Task: estimate the ML-r2SCAN+rVV10 result for glassy Zr0.72Ga0.15Al0.13O1.86 (remark: a learned potential made the glass).
Answer: mass density ρm 5.22 g/cm^3

Q: What does ML-r2SCAN+rVV10 give for amorphous Ni72Si28 oxide (remark: a learned potential made the glass)?
A: The mass density ρm is 4.33 g/cm^3.

Task: estimate the ML-DFT (r2SCAN) result for melt-quenched amorphous Al0.73Ir0.24Ti0.03 (remark: a learned potential made the glass).
Answer: mass density ρm 6.95 g/cm^3

Task: estimate the ML-DFT (r2SCAN) result for melt-quenched amorphous Mo0.53Zr0.25Si0.22 (remark: a learned potential made the glass).
Answer: mass density ρm 7.75 g/cm^3

Q: What does ML-r2SCAN+rVV10 give for amorphous Hf73Zr14Si13 oxide (remark: a learned potential made the glass)?
A: The mass density ρm is 8.02 g/cm^3.

Q: What does ML-r2SCAN+rVV10 give for amorphous Zr90Li10 oxide (remark: a learned potential made the glass)?
A: The mass density ρm is 5.34 g/cm^3.

Q: What does ML-DFT (r2SCAN) give for melt-quenched amorphous Fe0.76Zr0.15Co0.09 (remark: a learned potential made the glass)?
A: The mass density ρm is 7.58 g/cm^3.

Task: estimate the ML-DFT (r2SCAN) result for melt-quenched amorphous Hf0.34Zr0.32Ca0.18Cu0.16 (remark: a learned potential made the glass).
Answer: mass density ρm 7.63 g/cm^3

Task: estimate the ML-r2SCAN+rVV10 result for glassy silicon niobium scandium oxynitride (Nb/(Si+Nb+Sc) = 0.14, Sc/(Si+Nb+Sc) = 0.07, N/(N+O) = 0.28) (remark: a learned potential made the glass).
Answer: mass density ρm 3.00 g/cm^3

Q: What does ML-r2SCAN+rVV10 give for glassy Bi0.54Ba0.26Zr0.2O1.47 (remark: a learned potential made the glass)?
A: The mass density ρm is 6.75 g/cm^3.

Task: estimate the ML-r2SCAN+rVV10 result for glassy S0.37Se0.3Si0.18Ti0.15 (remark: a learned potential made the glass).
Answer: mass density ρm 2.94 g/cm^3

Task: estimate the ML-r2SCAN+rVV10 result for glassy lutetium lanthanum barium oxynitride (La/(Lu+La+Ba) = 0.27, Ba/(Lu+La+Ba) = 0.16, N/(N+O) = 0.16) (remark: a learned potential made the glass).
Answer: mass density ρm 7.60 g/cm^3